Surrogate-model predictions

face-centered cubic Ac (111)/hexagonal Co (10$\bar{1}$0) / surrogate r2SCAN+rVV10 / work of interfacial separation: 3.24 J m⁻²
CsCl-type YAg (111)/tetragonal CdSnAs$_2$ (110) / surrogate r2SCAN+rVV10 (remark: this method failed a lab check: work of separation) / work of interfacial separation: 2.63 J m⁻²
Rh (111)/TiAl-terminated Ti$_3$AlC (111) / surrogate r2SCAN+rVV10 (remark: this method has passed no lab check, and failed one on pairs that react) / work of separation (WoS): 5.83 J m⁻²
cubic LaMg (100)/sulvanite-type Cu$_3$VSe$_4$ (100) / surrogate r2SCAN+rVV10 (remark: this method failed a lab check: work of separation) / work of interfacial separation: 2.17 J m⁻²